{"compound": "YMg11Pt", "space_group": "C2/m", "method": "ML-r2SCAN", "dip position in the reflection spectrum [nm]": 565}
{"compound": "CaIn₃Pt₃", "space_group": "Pmmn", "method": "ML-r2SCAN", "dip position in the reflection spectrum [nm]": 416}